Output of a DFT surrogate for materials that may not exist (not simulated directly)

WB2 on 6H-SiC(000-1) / ML-r²SCAN with HSE06 band edges (remark: this method failed a lab check) / n-type SBH 0.4 eV
Nb2Se3/Ge(001) Schottky contact / ML-r²SCAN with HSE06 band edges (remark: this method failed a lab check) / n-type SBH 0.6 eV
Ta2B/GaAs(001) Schottky contact / ML-r²SCAN with HSE06 band edges (remark: this method failed a lab check) / n-type SBH 0.6 eV
TiGe2/c-BN(110) Schottky contact / ML-r²SCAN with HSE06 band edges (remark: this method failed a lab check) / n-type SBH 2.9 eV
Zr2Rh on BP(001) / ML-r²SCAN with HSE06 band edges (remark: this method failed a lab check) / n-type SBH 0.9 eV
HfSn/3C-SiC(001) Schottky contact / ML-r²SCAN with HSE06 band edges (remark: this method failed a lab check) / n-type SBH 0.3 eV
Ti2Pd3/3C-SiC(110) Schottky contact / ML-r²SCAN with HSE06 band edges (remark: this method failed a lab check) / n-type SBH 0.5 eV
Ta2Co on ZnTe(001) / ML-r²SCAN with HSE06 band edges (remark: this method failed a lab check) / n-type SBH 1.5 eV
LaCu2 on Ge(110) / ML-r²SCAN with HSE06 band edges (remark: this method failed a lab check) / n-type SBH 0.6 eV
RhSn/N-terminated diamond(001) Schottky contact / ML-r²SCAN with HSE06 band edges (remark: this method failed a lab check) / n-type SBH 3.4 eV
Ti5Sn3/Si(001) Schottky contact, with Zn segregation / ML-r²SCAN with HSE06 band edges (remark: this method failed a lab check) / n-type SBH 0.4 eV
Hf2Cu/AlN(0001) Schottky contact / ML-r²SCAN with HSE06 band edges (remark: this method failed a lab check) / n-type SBH 2.9 eV
Cr3Si on 3C-SiC(110) / ML-r²SCAN with HSE06 band edges (remark: this method failed a lab check) / n-type SBH 0.5 eV
Sr5Si3/GaN(10-10) Schottky contact / ML-r²SCAN with HSE06 band edges (remark: this method failed a lab check) / n-type SBH 1.0 eV
Mo3Ge on H-terminated diamond(001) / ML-r²SCAN with HSE06 band edges (remark: this method failed a lab check) / n-type SBH 4.9 eV
Pt3Te4/In2AsP(110) Schottky contact / ML-r²SCAN with HSE06 band edges (remark: this method failed a lab check) / n-type SBH 0.1 eV